Learned estimates of DFT results for materials that may not exist

P6/mmm ScB2(10-11) on P63/mmc Nb4AlC3(0001)
functional: ML-r2SCAN+rVV10
remark: this method failed a lab check
ideal work of separation (W_sep): 3.9 J/m²